Estimated by a model fitted to DFT

zinc-blende GaAs, Li interstitial as a nearest neighbour of a single Cl interstitial | estimated HSE06 | defect-pair binding energy for Cl_i(+1) + Li_i(+1) → Cl_i–Li_i(+2) 0.01 eV
InGaZnO4 (space group P2/m), Ca at a Zn site next to a V_Zn vacancy, an ordered alloy | surrogate HSE06 (remark: shallow levels aren't counted) | +1/-2 thermodynamic level (from VBM) 1.25 eV